formula  space group  theory  remark  result
Al₀.₄₃₇₅In₀.₅₆₂₅P/Al₀.₅₆₂₅In₀.₄₃₇₅As heterojunction (substrate: InP(001))  -  ML-HSE06+SOC  this method failed a lab check  CBO (second layer relative to the first layer) -0.1 eV
P4/nmm LaOBr(001) on P-4m2 Ga2SbP(100) [zincblende (110)]  -  ML-r2SCAN+rVV10 with HSE06 band edges  -  VBO (film relative to the substrate) -3.2 eV
Ag₄Tl₃RbCs₄Cl₁₂  Pnma  ML-r2SCAN+rVV10  -  predicted E_gap 3.0 eV
NiGe/4H-SiC(0001) metal-semiconductor junction  -  ML-r2SCAN meta-GGA  -  interface energy 1.7 J/m^2